# Estimates from a network trained on simulations for known or invented materials (not first-principles results)

- Y₀.₈Ge₀.₂O₁.₆ on a GaN substrate: ML-r2SCAN with hybrid band edges (remark: a learned potential made the glass; this method failed a lab check) electron tunneling barrier 1.45 eV
- Be₀.₉Zr₀.₁O₁.₁ on a Si substrate: ML-r2SCAN with hybrid band edges (remark: a learned potential made the glass; this method failed a lab check) electron tunneling barrier 2.36 eV